compound	space group	case	theory	E_vac − E_VBM [eV]
VMn2P12	C2/c	(10-1) surface, from the bulk band edges	ML-DFT-r2SCAN	5.33
Rb3Pa2PuO9 (10-13) surface	P-3m1, no. 164	from the bulk band edges	ML-DFT-HSE06	5.77